ML-r²SCAN+rVV10 with HSE06 band edges gives Ir(001) on a BN(110) (zinc blende structure) substrate an electron barrier of 3.45 eV.